Neural-network predictions for possibly hypothetical materials (not calculations):

crystal & symmetry & case & method & remark & (-/0) thermodynamic transition level above the valence band edge [eV] \\
\hline
AuOF & R-3, rhombohedral & N-for-O substitution (NO) & ML-DD-RSH-CAM & further charges may be stable & 3.91 \\
magnesium aluminum phosphide Mg₃AlP₃ & Pnma, orthorhombic & P self-interstitial (Pᵢ) & ML-HSE06 & further charges may be stable & 1.04 \\
calcium iridium phosphide CaIr₂P₂ & P3₂21, trigonal & Hg-for-P substitution (HgP) & ML-HSE06 & further charges may be stable & 0.00 \\
TmMoO₄F & P2₁/c, monoclinic & S-for-F substitution (SF) & ML-r²SCAN with HSE06 band edges & further charges may be stable; 4f levels left out & 3.25 \\
lithium yttrium zirconium selenide Li₃Y₃ZrSe₈ & R-3m, rhombohedral & Cl-for-Se substitution (ClSe) & ML-HSE06 & further charges may be stable & 2.18 \\
AlTaO4 & I41md & Ta vacancy & ML-r²SCAN with HSE06 band edges & further charges may be stable & 1.28 \\
SnTe3O8 & Ia-3 & Sb on Te's site & ML-HSE06 & further charges may be stable & 1.54 \\
Ca₂TiSnSi₂O₁₀ & P-1, triclinic & Al-for-Si substitution (AlSi) & ML-DD-RSH-CAM & further charges may be stable & 2.24 \\
ordered Ga₀.₇₅Al₀.₂₅N & P-43m, cubic & Mg-for-Al substitution (MgAl) & ML-DD-RSH-CAM & further charges may be stable & 0.89 \\
CaYCuSeS₂ & Cmcm, orthorhombic & missing Ca atom (VCa) & ML-DD-RSH-CAM & further charges may be stable & 0.35 \\
Hf₃GeO₈ & P-43m, cubic & Zr-for-Hf substitution (ZrHf) & ML-r²SCAN with HSE06 band edges & further charges may be stable & 5.57 \\
indium aluminum antimonide InAl₂Sb₃ & Cc, monoclinic & Sb antisite on the Al site (SbAl) & ML-HSE06 & further charges may be stable & 1.52 \\
LuTaO4 & P2/c & Ti on Ta's site & ML-r²SCAN with HSE06 band edges & further charges may be stable & 1.06 \\
calcium zinc arsenide CaZn₂As₂ & P-3m1, trigonal & Li-for-Ca substitution (LiCa) & ML-DD-RSH-CAM & further charges may be stable & 0.01 \\
potassium barium phosphide KBaP & P-62m, hexagonal & missing P atom (VP) & ML-DD-RSH-CAM & further charges may be stable & 1.92 \\
hafnium triselenide & P2₁/m, monoclinic & As-for-Se substitution (AsSe) & ML-r²SCAN+rVV10 with HSE06 band edges & further charges may be stable & 0.49 \\
tetragonal copper magnesium tin sulfide & I-42m & Sn-site Dy & ML-HSE06 & further charges may be stable; 4f levels left out & 0.14 \\
molybdenum ditelluride & P6₃/mmc, hexagonal & Ta-for-Mo substitution (TaMo) & ML-r²SCAN+rVV10 with HSE06 band edges & further charges may be stable & 0.17 \\
Mg₂PN₃ & P4₂/mnm, tetragonal & Se-for-P substitution (SeP) & ML-r²SCAN with HSE06 band edges & further charges may be stable & 2.98 \\
MgAl2S4 & Pnma & H on S's site & ML-HSE06 & further charges may be stable & 2.81 \\
magnesium molybdenum nitride Mg₃MoN₄ & P2/c, monoclinic & missing Mo atom (VMo) & ML-HSE06 & further charges may be stable & 1.58 \\
InSbSe & Pm, monoclinic & P-for-Se substitution (PSe) & ML-HSE06 & further charges may be stable & 0.19 \\
platinum(IV) sulfide & R-3m, rhombohedral & H interstitial (Hᵢ) & ML-r²SCAN+rVV10 with HSE06 band edges & further charges may be stable & 1.58 \\
Zr2Pt2GaSb & I-42d & C on Sb's site & ML-HSE06 & further charges may be stable & 0.31 \\
indium(III) phosphide & F-43m, cubic & Mn-for-In substitution (MnIn) & ML-r²SCAN+rVV10 with HSE06 band edges & further charges may be stable & 0.41 \\
BaYAgSe₂S & Cmcm, orthorhombic & Cl-for-S substitution (ClS) & ML-HSE06 & further charges may be stable & 2.25 \\
calcium aluminum telluride CaAl₂Te₄ & P4/nbm, tetragonal & Tm-for-Al substitution (TmAl) & ML-HSE06 & further charges may be stable; 4f levels left out & 2.30 \\
zinc aluminate & Fd-3m, cubic & N-for-O substitution (NO) & ML-r²SCAN with HSE06 band edges & further charges may be stable & 2.41 \\
Cu2ZnSiTe3S & Cm & Pt on Si's site & ML-HSE06 & further charges may be stable & 0.41 \\
bismuth iodide & R-3, rhombohedral & C-for-Bi substitution (CBi) & ML-r²SCAN+rVV10 with HSE06 band edges & further charges may be stable & 1.16 \\
lithium strontium tantalum nitride Li₃Sr₂TaN₄ & Cmcm, orthorhombic & Ta antisite on the Sr site (TaSr) & ML-DD-RSH-CAM & further charges may be stable & 3.76 \\